Estimated by a model fitted to DFT

Zn2SnO4 (101) [spinel (111)] grown on SnS2 (0001) by ML-estimated r2SCAN+rVV10 → work of separation (WoS) 0.5 J/m²
CuAu (101) grown on RbHoS2 (10-14) by ML-estimated r2SCAN+rVV10 (remark: this method failed a lab check: work of separation) → work of separation (WoS) 1 J/m²
Cu3Au (111) on an YPO4 (100) substrate by ML-estimated r2SCAN+rVV10 (remark: this method failed a lab check: a work of adhesion's change between two substrates) → interfacial cleavage energy 0.7 J/m²
P-43m Cu3VSe4(100) on R-3m NaInS2(10-14) by ML-estimated r2SCAN+rVV10 → work of separation (WoS) 0.8 J/m²
β-Co (110) grown on KAgO (110) by ML-estimated r2SCAN+rVV10 (remark: this method failed a lab check: work of separation) → work of separation (WoS) 1.4 J/m²
CoPt (001) grown on InPO4 (011) by ML-estimated r2SCAN+rVV10 (remark: this method failed a lab check: work of separation) → work of separation (WoS) 1.8 J/m²
NbRu (101) grown on hexagonal MoTe2 (0001) by ML-estimated r2SCAN+rVV10 (remark: this method failed a lab check: work of separation) → work of separation (WoS) 1.4 J/m²
Pmmn RuB2(001) on R-3c Ga2O3(01-12) by ML-estimated r2SCAN+rVV10 (remark: this method failed a lab check: work of separation) → work of separation (WoS) 1.7 J/m²